Neither calculated nor measured, every value below is a machine-learned model's estimate of what the named method would find. Some random noise has been added.

Our ML-HSE06 estimate of the trap binding energy (last interstitial only, all species neutral, positive if trapped) for a single Hf interstitial added to the Zn4V complex in germanium is 2.39 eV.
At the ML-r2SCAN+rVV10 level, the separation energy per unit area (after relaxation, impurity kept on the side that minimizes the energy) for Pt(001) on Re-ended ReB2(0001) (rhenium diboride structure) with 12.6 N atoms per square nanometre where the two meet (remark: this method has passed no lab check, and failed one on pairs that react) is about 2.3 J/m².
The ML-r2SCAN solute segregation energy (energy with the dopant at its preferred interface site less that with it in the semiconductor) for a substitutional As atom at the interface of Ru (hcp) on Ge(001) (remark: an idealized interface) is -0.76 eV.
For the Ta(110)/NaCl(001) (rock salt structure) interface after the addition of 5.8 atoms/nm² of Cr (remark: not checked against measurements), the work of separation at the ML-r2SCAN level of theory is 0.6 J/m2.
ML-HSE06 neutral-pair binding energy (positive when the pair is more stable than its separate neutral parts) for the Zr_i defect and the F-on-Ge substitution in adjacent positions in the germanium lattice: 2.6 eV.
For Zn occupying one Si site at the plane of contact between NiGe and Si(111) (remark: an idealized interface), the segregation energy (dopant energy at the best interface site minus that inside the semiconductor) expected from ML-r2SCAN is -1.2 eV.
ML-HSE06 defect-defect binding energy for the nearest-neighbour configuration of one Ba atom in place of a host Ge atom and a vacant Si site in SiGe, ordered as zinc blende (the real alloy is random) (remark: all defects neutral): about 2.9 eV.
The value we adopt for the ML-r2SCAN solute segregation energy (energy with the dopant at its preferred interface site less that with it in the semiconductor) of substitutional P on the Si site at the interface of Si(001) with an overlayer of Hf5Ga3 (remark: an idealized interface) is about -1.64 eV.
Within the ML-HSE06 approximation, the neutral binding energy (referenced to the two isolated neutral defects, positive if pairing is favoured) for the first-neighbour pair formed by one O atom in place of a host N atom and the Na_i defect in BN (F-43m) takes the value 2.8 eV.
